* Pm-3m ScRh3(110) on Pmc21 ScAlN2(010) [wurtzite (10-10)]: ML-r2SCAN+rVV10 (remark: this method failed a lab check) work of separation (WoS) 2.89 J/m2
* film of PdHg (110) on Ru5Si3 (110): ML-r2SCAN+rVV10 (remark: this method failed a lab check) work of separation (WoS) 2.94 J/m2
* film of rock-salt NbN (100) on SrTiO3 (100), lattice match 4: ML-r2SCAN+rVV10 (remark: this method failed a lab check) work of separation (WoS) 1.79 J/m2
* film of Sr2TiO4 (001) on Ga2Te5 (121): ML-r2SCAN+rVV10 (remark: this method failed a lab check) work of separation (WoS) 0.66 J/m2
* film of ThNiSn (110) on PdS2 (001): ML-r2SCAN+rVV10 (remark: this method failed a lab check) work of separation (WoS) 1.63 J/m2
* Pnma Ni3B(001) on P-3m1 Sb2Te(0001): ML-r2SCAN+rVV10 (remark: this method failed a lab check) work of separation (WoS) 2.19 J/m2
* film of Ag2BaS2 (0001) on RbLaSe2 (0001), lattice match 2: ML-r2SCAN+rVV10 (remark: this method failed a lab check) work of separation (WoS) 0.63 J/m2
* P63mc ZnS(10-10) [4H polytype] on F-43m TiCoSb(100): ML-r2SCAN+rVV10 (remark: this method failed a lab check) work of separation (WoS) 1.43 J/m2
* film of Mo2C (101) on cubic C (100): ML-r2SCAN+rVV10 (remark: this method failed a lab check) work of separation (WoS) 4.65 J/m2
* film of Cu3Au (111) on MgF2 (101): ML-r2SCAN+rVV10 (remark: this method failed a lab check) work of separation (WoS) 0.52 J/m2
* film of NdSe (100) on polar orthorhombic ZrO2 (100), lattice match 2: ML-r2SCAN+rVV10 (remark: this method failed a lab check) work of separation (WoS) 1.19 J/m2
* P4/mmm FePt(101) on Fm-3m LiF(100): ML-r2SCAN+rVV10 (remark: this method failed a lab check) work of separation (WoS) 0.52 J/m2